Estimated by a model fitted to DFT

Compound, Space group, Case, Method, Remark, Result
m-hafnium(IV) oxide, -, Zr_Hf–As_Hf pair, ML-estimated HSE06, shallow levels aren't counted, E_CBM - E(-/+) 2.43 eV
θ-Al2O3, C2/m, As on Al's site next to Zn on Al's site, estimated HSE06, -, "binding energy (As_Al^• + Zn_Al′ ⇌ (As_Al-Zn_Al)^×, energy released on pairing) 0.56 eV"
carborundum, #216, "diffusion of silicon-site potassium via silicon vacancies, 3C, 1- charge state", ML-estimated r2SCAN, -, migration barrier 4.23 eV